BaHI(001) [P4/nmm] with an Y2MoO6(010) [C2/c] overlayer; ML-r2SCAN+rVV10 with HSE06 band edges; valence band offset (Y2MoO6 relative to BaHI): -1.77 eV
P63/mmc WS2(0001) on P63/mmc YSF(0001); ML-r2SCAN+rVV10 with HSE06 band edges; valence band offset (WS2 relative to YSF): 1.28 eV
InSe(0001) [P-6m2] with a SnTe(110) [Fm-3m] overlayer; ML-r2SCAN+rVV10 with HSE06 band edges; valence band offset (SnTe relative to InSe): 1.31 eV
BaSnO3(100) [Pm-3m] with a ThSiO4(110) [I4_1/amd] overlayer; ML-r2SCAN+rVV10 with HSE06 band edges; valence band offset (ThSiO4 relative to BaSnO3): -0.60 eV
SrSe(100) [Fm-3m] with a Sc2O2S(0001) [P6_3/mmc] overlayer, fit 2; ML-r2SCAN+rVV10 with HSE06 band edges; valence band offset (Sc2O2S relative to SrSe): -0.79 eV
La2Si2O7(011) [P2_1/c] with a MnF2(100) [P4_2/mnm] overlayer; ML-r2SCAN+rVV10 with HSE06 band edges; valence band offset (MnF2 relative to La2Si2O7): 0.03 eV
BaSnO3(100) [Pm-3m] with a Bi2Se3(0001) [R-3m] overlayer, fit 3; ML-r2SCAN+rVV10 with HSE06 band edges; valence band offset (Bi2Se3 relative to BaSnO3): 0.66 eV
ScAlO3(100) [Pnma] with a C(100) [Fd-3m] overlayer; ML-r2SCAN+rVV10 with HSE06 band edges; valence band offset (C relative to ScAlO3): 3.14 eV
NaCl(110) [Fm-3m] with a SrBi2Ta2O9(100) [Cmc2_1] overlayer; ML-r2SCAN+rVV10 with HSE06 band edges; valence band offset (SrBi2Ta2O9 relative to NaCl): 0.62 eV
AlP(110) [F-43m] with an AlGa3N4(010) [Cm] [wurtzite (11-20)] overlayer; ML-r2SCAN+rVV10 with HSE06 band edges; valence band offset (AlGa3N4 relative to AlP): -1.00 eV
AlP(110) [F-43m] with a Ba2ZrS4(001) [I4/mmm] overlayer; ML-r2SCAN+rVV10 with HSE06 band edges; valence band offset (Ba2ZrS4 relative to AlP): -0.59 eV
MnPS3(001) [C2/m] with a RuTe2(100) [Pa-3] overlayer; ML-r2SCAN+rVV10 with HSE06 band edges; valence band offset (RuTe2 relative to MnPS3): 1.20 eV
CdZnTe2(100) [P-4m2] [zincblende (110)] with a ScAlN2(100) [Pmc2_1] [wurtzite (11-20)] overlayer; ML-r2SCAN+rVV10 with HSE06 band edges; valence band offset (ScAlN2 relative to CdZnTe2): -0.98 eV
P21/c XeF4(10-2) on Fm-3m ZrO2(110); ML-r2SCAN+rVV10 with HSE06 band edges; valence band offset (XeF4 relative to ZrO2): -0.80 eV
P63/mmc MoS2(0001) on R-3c InBO3(10-11); ML-r2SCAN+rVV10 with HSE06 band edges; valence band offset (MoS2 relative to InBO3): 2.01 eV
ZnSiAs2(110) [I-42d] with a Lu2WO6(001) [P2/c] overlayer; ML-r2SCAN+rVV10 with HSE06 band edges; valence band offset (Lu2WO6 relative to ZnSiAs2): -3.72 eV
SrSnO3(010) [Pnma] with a Te4O9(0001) [R-3] overlayer; ML-r2SCAN+rVV10 with HSE06 band edges; valence band offset (Te4O9 relative to SrSnO3): -0.51 eV
CdSe(10-10) [P6_3mc] with a Ba3SiO5(112) [I4/mcm] overlayer; ML-r2SCAN+rVV10 with HSE06 band edges; valence band offset (Ba3SiO5 relative to CdSe): 0.38 eV
Fm-3m Mg2Sn(110) on F-43m CdSe(111)A; ML-r2SCAN+rVV10 with HSE06 band edges; valence band offset (Mg2Sn relative to CdSe): 1.83 eV
Fm-3m PbF2(111) on P21/m NbS3(001), fit 2; ML-r2SCAN+rVV10 with HSE06 band edges; valence band offset (PbF2 relative to NbS3): -1.95 eV
TiO2(100) [P4_2/mnm] with a Si3N4(10-10) [P31c] overlayer; ML-r2SCAN+rVV10 with HSE06 band edges; valence band offset (Si3N4 relative to TiO2): 1.48 eV
CaB2O4(001) [Pbcn] with an InN(11-20) [P6_3mc] overlayer; ML-r2SCAN+rVV10 with HSE06 band edges; valence band offset (InN relative to CaB2O4): 1.89 eV
I4/mmm La2O2Te(102) on P-6m2 InSe(0001); ML-r2SCAN+rVV10 with HSE06 band edges; valence band offset (La2O2Te relative to InSe): 1.26 eV
BaSnO3(100) [Pm-3m] with a RbCl(100) [Fm-3m] overlayer, fit 2; ML-r2SCAN+rVV10 with HSE06 band edges; valence band offset (RbCl relative to BaSnO3): -0.87 eV
NiO(100) [Fm-3m] with a Ca2ZnN2(001) [I4/mmm] overlayer; ML-r2SCAN+rVV10 with HSE06 band edges; valence band offset (Ca2ZnN2 relative to NiO): 1.38 eV
BaCO3(100) [Pnma] with a CaF2(110) [Fm-3m] overlayer, fit 2; ML-r2SCAN+rVV10 with HSE06 band edges; valence band offset (CaF2 relative to BaCO3): -2.70 eV
I-42d CuPN2(100) on P4/ncc Sr3SiO5(110); ML-r2SCAN+rVV10 with HSE06 band edges; valence band offset (CuPN2 relative to Sr3SiO5): 0.72 eV
Si(100) [Fd-3m] with a Rb2CaH4(001) [I4/mmm] overlayer, fit 3; ML-r2SCAN+rVV10 with HSE06 band edges; valence band offset (Rb2CaH4 relative to Si): -1.75 eV
P21/c XeF4(100) on F-43m TiPtGe(100), fit 3; ML-r2SCAN+rVV10 with HSE06 band edges; valence band offset (XeF4 relative to TiPtGe): -2.23 eV
BaCu2O2(100) [I4_1/amd] with a WO3(001) [P4/nmm] overlayer; ML-r2SCAN+rVV10 with HSE06 band edges; valence band offset (WO3 relative to BaCu2O2): -1.68 eV
AgBr(100) [Fm-3m] with a MoS2(0001) [P6_3/mmc] overlayer; ML-r2SCAN+rVV10 with HSE06 band edges; valence band offset (MoS2 relative to AgBr): -0.04 eV
CaSO4(010) [Cmcm] with a Na3OCl(100) [Pm-3m] overlayer, fit 2; ML-r2SCAN+rVV10 with HSE06 band edges; valence band offset (Na3OCl relative to CaSO4): 2.61 eV